Surrogate-model predictions

[ML-r2SCAN] zinc-blende boron monoarsenide [F-43m], V_B-mediated Ca_B diffusion, charge state +2: migration barrier = 3.64 eV
[ML-estimated HSE06] indium gallium zinc oxide (InGaZnO4) [P2/m], manganese–aluminum defect pair (Mn_Zn–Al_Ga), ordered mixed crystal: pairing energy for (Al_Ga-Mn_Zn)^{••} formed from Al_Ga^{×} + Mn_Zn^{••} (energy released on pairing) = 0.03 eV
[ML-predicted HSE06] 4H-SiC [P63mc], F on C's site next to Te on C's site: pairing energy for (F_C-Te_C)^{•} formed from F_C^{•} + Te_C^{×} (energy released on pairing) = 1.63 eV
[estimated r2SCAN] fluorite-type cobalt disilicide [Fm-3m], V_Si-mediated F_Si diffusion: migration barrier = 1.86 eV
[estimated HSE06] sinoite (disilicon dinitride oxide), vacancy–selenium defect pair (V_N–Se_O) (remark: shallow levels aren't counted): trap level E_t − E_v (2+/+) = 0.35 eV
[estimated r2SCAN] zinc-blende boron nitride [F-43m], Be_i migration, charge state 0: migration barrier = 1.62 eV
[ML-HSE06] cubic gallium monoarsenide, gallium–lithium defect pair (Ga_i–Li_Ga) (remark: shallow levels aren't counted): trap level E_t − E_v (+/-) = 1.34 eV
[ML-estimated HSE06] bixbyite diindium trioxide, zinc–phosphorus defect pair (Zn_In–P_In): pairing energy for neutral pair from neutral constituents (energy released on pairing) = 2.79 eV
[ML-estimated r2SCAN] fluorite-type calcium difluoride [Fm-3m], V_Ca-mediated Sn_Ca diffusion, charge state 0: migration barrier = 2.43 eV
[ML-estimated HSE06] zinc-blende SiGe [F-43m], Cu on Si's site next to a vacancy of Si, an ordered alloy: pairing energy for Fermi level at the valence band maximum (energy released on pairing) = 0.78 eV
[ML-HSE06] wurtzite beryllium monoxide [P63mc], Ga_i migration, charge state +3: migration barrier = 1.5 eV
[ML-predicted HSE06] bixbyite yttrium sesquioxide, nickel–tellurium defect pair (Ni_i–Te_O) (remark: shallow levels aren't counted): trap level E_t − E_v (6+/5+) = 0.19 eV